Estimated by a model fitted to DFT

Crystal & Method & Interface separation energy [J m⁻²] \\
\hline
CsPbCl3(110) on a Cu2HgGeS4(001) substrate & surrogate r2SCAN+rVV10 & 0.29 \\